Surrogate-model predictions

Q: What does surrogate hybrid DFT (HSE06) give for the complex formed by Ba substituting for Hf and the Cr interstitial in monoclinic hafnium oxide?
A: The E_b (Ba_Hf^{×} + Cr_i^{••••} ⇌ (Ba_Hf-Cr_i)^{••••}, positive means attraction) is 0.3 eV.